Crystal, Space group, Method, Predicted band gap Eg [eV]
Rb2Zn5As4, Cmcm, ML-r2SCANh, 1.03